These calculated values have been blurred a little, so none is exact

Task: estimate the approximate HSE06 result for Ga on P's site in zinc-blende InP (space group F-43m) (remark: Ga_P(+1) can rearrange into a lower defect).
Answer: transition level above valence band (+1/0) 0.42 eV

Q: What does approximate HSE06 give for a nearest-neighbor pair of interstitial H and Al on the Si site in orthorhombic Si2N2O?
A: The +1/0 ionization level above the VBM is -0.26 eV.

Task: estimate the approximate HSE06 result for O on the C sublattice with the As_Si substitutional defect as its nearest neighbour in 4H-SiC.
Answer: transition level above valence band (+3/+2) -0.23 eV

Task: estimate the approximate HSE06 result for a Sb_Si substitution beside Sb replacing a Si atom in c-Si.
Answer: E(+1/0) − E_VBM 1.11 eV

Q: What does approximate HSE06 give for the C_O-Ge_Al complex in α-Al2O3?
A: The ε(+1/0) − E_V is 2.88 eV.

Q: What does approximate HSE06 give for the nearest-neighbour configuration of Zr occupying one Ga site and the Be-on-Ga substitution in β-Ga2O3?
A: The position of the +1/0 level above the VBM is 0.95 eV.

Q: What does approximate HSE06 give for the W monovacancy with a vacancy left by a missing Se atom as its nearest neighbour in bulk 2H-WSe2 (remark: v_Se–v_W(-3) may not be converged; the host may rearrange around v_Se–v_W(-2))?
A: The ε(-2/-3) referenced to the valence band edge is 1.5 eV.

Task: estimate the approximate HSE06 result for one Mg atom in place of a host Sc atom as a nearest neighbour of a single O vacancy in cubic Sc2O3.
Answer: transition level above valence band (+1/0) 4.28 eV